These calculated values have been blurred a little, so none is exact.

The approximate HSE06 hybrid DFT value of the shift of the VBO and CBO (AlAs − GaAs) for boron substituted for aluminum or gallium at the interface between AlAs and the GaAs(001) substrate (incorporated dose: 1.56x10^14 at/cm2) is -0.02 eV.
Approximate HSE06 hybrid DFT | the O-As pair (O_{C}–As_{Si}) in 4H-SiC | binding energy of the complex for Fermi level in the middle of the gap (energy released on pairing) | about 0.38 eV
Based on approximate r2SCAN meta-GGA, the maximum E_saddle among steps that move the dopant for Va_{Ga}-mediated Sc_{Ga} diffusion in Ga2O3 (C2/m, #12, β-phase, 3- charge state) (remark: r2SCAN's barrier changed by -0.47 eV from the smaller supercell to the larger, so it may not be converged in the cell's size) is estimated at 2.1 eV.
System: Sn in place of Ge or Si at the interface of Si0.5Ge0.5 on Ge(001) (1.55×10¹⁴ per cm²) (remark: the alloy is an ordered stand-in); functional: approximate r2SCAN meta-GGA; total energy with the impurity replacing Ge in the first atomic layer of Si0.5Ge0.5 minus that with it at the main interface site: about 0.0 eV.
Density functional theory with approximate HSE06 with spin–orbit coupling puts the segregation energy ΔE_seg vs. bulk for the C-doped a-Ti0.62(Si,Ge)0.38/Si0.5Ge0.5 contact (sample 1, dopant on Ge site 2 in plane 2, with 2 Ge and 2 Si neighbors) at about -0.04 eV.
Evaluating the p-type barrier height for W on BP(110) (remark: this method failed a lab check: a barrier's change between two contacts on one III–V crystal; this method failed a lab check: a barrier's change between two nitrides or other such compounds on Si or Ge) with approximate r²SCAN with HSE06 band edges gives about 0.16 eV.
For a vacant Ca site in cubic CaF2, the double acceptor level (1-/2-) above E_v at the approximate HSE06 hybrid DFT level of theory is about 1.75 eV.
If approximate r²SCAN+rVV10 with HSE06 band edges is used for a bilayer with GaS on top of MgAl2S4, the resulting CBO (top layer − the bottom layer) is about -0.64 eV.
In this work, the n-type barrier height for MgPd on top of c-BN(001) (remark: this method failed its lab check) at the approximate r²SCAN with HSE06 band edges level is about 3.10 eV.
For a system consisting of the interface of KNbO3 with K0.5Ag0.5NbO3, pseudomorphic on K0.5Ag0.5NbO3(001) (remark: this method failed a lab check: barrier for electrons), the approximate dielectric-dependent hybrid with spin–orbit coupling CBO (second layer − the first layer) is about 0.15 eV.
Result for In_Si at the a-Ni0.50Si0.50/Si contact (plane 3, site 2, 4 Si neighbours, sample 3), approximate r²SCAN (VASP, relaxed, spin orbit: False) level, change in electron barrier height (ΔΦ_B,n): 0.2 eV.
